formula  space group  case  method  remark  result
La4Ge3S12  #161  migration of the lanthanum interstitial, ion charge: 2, path: the easiest  ML-r2SCAN on a learned potential's paths  -  diffusion barrier 1.39 eV
RhRbO2  #166  rhodium vacancy, in the growth that favours it most  ML-r2SCAN with HSE06 band edges  further charges may be stable  formation energy ΔE_f with the Fermi level at the center of the bandgap 1.37 eV
CoTl2Br4  #11  -  ML-r2SCAN+U+rVV10  -  hole mass 2.41 mₑ
In5AuSe8  #111  (001) slab  ML-r2SCAN+rVV10  -  ionization energy 5.94 eV
P2Se3  #12  selenium-site nitrogen, in the growth that favours it most  ML-r2SCAN+rVV10 with HSE06 band edges  further charges may be stable  formation energy ΔE_f with the Fermi level at the center of the bandgap 1.99 eV
junction between In0.1875Al0.0625Ga0.75As and GaAs grown on InP(001)  -  -  ML-HSE06 + spin-orbit coupling  this method failed a lab check  valence band lineup (In0.1875Al0.0625Ga0.75As measured from GaAs) -0.09 eV
a-La2O3–Ga2O3 (80 mol% La2O3, 20 mol% Ga2O3)  -  -  ML-r²SCAN  a learned potential made the glass  zero-frequency dielectric constant 23.8
ThNa2Cs2O4  #12  -  ML-r²SCAN  -  hole mass 6.4 mₑ
amorphous Zr53Y41Si6 oxide  -  -  ML-r2SCAN with HSE06's shift  a learned potential made the glass; this method failed a lab check  predicted E_Tauc 5.26 eV
Bi4PuK2O9  #24  -  ML-HSE06  -  optical permittivity ε_opt 4.38
AlTeBr  #62  (010) slab  ML-r2SCAN+D4  -  surface energy σ 0.12 J/m^2
Ba16In3Ga4Sn3  C2/m  -  ML-r²SCAN  -  incompressibility 20.4 GPa
AuSnSb2  #139  -  ML-r2SCAN+rVV10  -  unscreened plasma frequency 8.07 eV
PdSc3  #194  -  ML-r2SCAN+rVV10  -  elastic shear modulus 24.7 GPa
junction between In0.3125Al0.625Ga0.0625Sb and In0.625Al0.1875Ga0.1875As0.375Sb0.625 grown on Zn0.6875Cd0.3125Se(001)  -  -  ML-HSE06 + spin-orbit coupling  this method failed a lab check  conduction band lineup (In0.625Al0.1875Ga0.1875As0.375Sb0.625 measured from In0.3125Al0.625Ga0.0625Sb) -0.26 eV
Ir65Co10P25 metallic glass (at.%)  -  -  ML-r²SCAN  a learned potential made the glass  formation energy -0.14 eV atom⁻¹
AlCu2PdSc4  #166  -  ML-r²SCAN  -  heat of formation -0.47 eV atom⁻¹
InPdLi2  #216  -  ML-r2SCAN+rVV10  -  incompressibility 68 GPa
Mg2Na3O6  #5  -  ML-r2SCAN+U  -  electron band mass 3.6 mₑ
Bi3GaAu  #46  -  ML-r2SCAN+rVV10  -  unscreened plasma frequency 4.26 eV
SrHBr(001) (P4/nmm) on top of SrS(100) (Fm-3m)  -  -  ML-r2SCAN+rVV10 with HSE06 band edges  -  valence band lineup (SrHBr measured from SrS) -1.35 eV
ZrSiSe contact to single-layer PtS2  -  -  ML-r2SCAN+rVV10  -  ideal work of separation (unrelaxed) 0.28 J/m^2
RhLaO3  #63  -  ML-r²SCAN  -  electron band mass 1.48 mₑ
Ga3PaSrK2S10  #11  -  ML-r2SCAN+rVV10  -  hole mass 2.55 mₑ
P-4m2 HgCdTe2(001) [zincblende (100)] on P42/mnm MgTa2O6(100)  -  -  ML-r2SCAN+rVV10 with HSE06 band edges  -  valence band lineup (HgCdTe2 measured from MgTa2O6) 3.72 eV
Sr3Se2S  #164  (01-12) slab  ML-r2SCAN+rVV10  -  ionization energy 4.65 eV
TaAl3 on an AlP(110) substrate  -  -  ML-r²SCAN  -  areal energy density of the interface 1.39 J/m^2
FeZnSr3O6  #167  (11-20) slab  ML-r²SCAN  -  work function 2.73 eV
I4/mmm WSi2(001) on F-43m GaP(110)  -  -  ML-r2SCAN+rVV10 with HSE06 band edges  this method failed a lab check  n-SBH 1.29 eV
Cr2Ni3Ge3  #193  -  ML-PBEsol  -  incompressibility 179 GPa
L-Mg2NF  -  nitrogen-site selenium, in the growth that favours it most  ML-r2SCAN with HSE06 band edges  further charges may be stable  formation energy ΔE_f with the Fermi level at the center of the bandgap 1.82 eV
Ni2AgSc  #123  -  ML-r²SCAN  -  heat of formation -0.25 eV atom⁻¹